At the ML-r2SCAN meta-GGA level, the (120) surface of Ba2AgTeO6 (I4/m) shows an estimated surface band gap of 0.3 eV.
At the ML-r²SCAN+rVV10 level, the (010) surface of Ba3Al2Se6 (C2/m) shows an estimated surface band gap of 2.4 eV.
At the ML-r²SCAN+rVV10 level, the (130) face of orthorhombic PaS$_2$I (No. 63) shows an estimated surface band gap of 0.8 eV.
According to ML-r²SCAN+rVV10, the (011) face of orthorhombic Cs$_2$MnSiS$_4$ (No. 70) has an estimated surface band gap of 2.5 eV.
According to ML-r2SCAN meta-GGA, the (01-12) face of rhombohedral Ba$_3$SeO$_6$ (No. 148) has an estimated surface band gap of 2.8 eV.
According to ML-r2SCAN meta-GGA, the (010) face of triclinic InGeVS$_5$ (No. 2) has an estimated surface band gap of 0.4 eV.
At the ML-r2SCAN meta-GGA level, the (100) face of monoclinic Ba$_2$Ag$_3$NbS$_6$ (No. 15) shows an estimated surface band gap of 0.9 eV.
At the ML-r²SCAN+rVV10 level, the (203) face of monoclinic KY$_2$InSe$_4$ (No. 10) shows an estimated surface band gap of 1.0 eV.
At the ML-r²SCAN+U level, the (110) face of α-cobalt sulfate shows an estimated surface band gap of 3.1 eV.
According to ML-r2SCAN meta-GGA, the (20-1) face of monoclinic Sr$_2$Na(GeO$_4$)$_2$ (No. 12) has an estimated surface band gap of 1.5 eV.
At the ML-r2SCAN meta-GGA level, the (112) face of tetragonal strontium copper tungstate (Sr$_2$CuWO$_6$) (No. 139) shows an estimated surface band gap of 0.5 eV.
According to ML-r2SCAN meta-GGA, the (001) face of monoclinic Sr$_2$Cu(LaO$_3$)$_2$ (No. 14) has an estimated surface band gap of 1.0 eV.
At the ML-r²SCAN+rVV10 level, the (0001) face of trigonal AgScS$_2$ (No. 164) shows an estimated surface band gap of 1.2 eV.
According to ML-r²SCAN+U, the (011) surface of NiSO4 (Cmcm) has an estimated surface band gap of 2.6 eV.
At the ML-r²SCAN+U level, the (01-12) surface of TlPtF6 (R-3) shows an estimated surface band gap of 1.1 eV.
At the ML-r²SCAN+rVV10 level, the (1-20) face of triclinic Sr$_4$GeTe$_2$P$_2$Se$_8$ (No. 2) shows an estimated surface band gap of 1.4 eV.